{"compound": "Pb(111) coating on PbWO4(001) (scheelite type)", "method": "ML-r2SCAN+rVV10", "remark": "this method failed a lab check", "work of separation W_sep [J/m2]": 0.35}